Surrogate-model predictions

With surrogate DFT-HSE06, we obtain for the (N_i–Fe_i) defect complex in monoclinic HfO2 (remark: shallow levels aren't counted) an Ec − ε(2-/3-) of 1.21 eV. With ML-DFT-HSE06, we obtain for the (Ni_i–Vac_Al) defect complex in corundum (Al2O3) (remark: shallow levels aren't counted) an Ec − ε(2-/3-) of 2.03 eV.